monoclinic GdZnFeSnO6 in Pc, no. 7; ML-r²SCAN+U; effective mass of a hole (m*_h) 6 m₀
BeB2Se4 in P21/c; ML-r²SCAN; effective mass of a hole (m*_h) 0.8 m₀
triclinic Cs2KAc3I6Cl6 in P-1, no. 2; ML-r²SCAN+rVV10; effective mass of a hole (m*_h) 4 m₀
Ag3ScGeO5 in Cm; ML-r²SCAN; effective mass of a hole (m*_h) 2.1 m₀
trigonal K3I2Cl in P-3m1, no. 164; ML-r²SCAN+rVV10; effective mass of a hole (m*_h) 2.6 m₀
triclinic TlAlUO2(SbO4)2 in P-1, no. 2; ML-r²SCAN; effective mass of a hole (m*_h) 5 m₀
monoclinic Sr3K2F8 in P2/m, no. 10; ML-r²SCAN; effective mass of a hole (m*_h) 13 m₀
trigonal RbTcF8 in P-3m1, no. 164; ML-r²SCAN; effective mass of a hole (m*_h) 21 m₀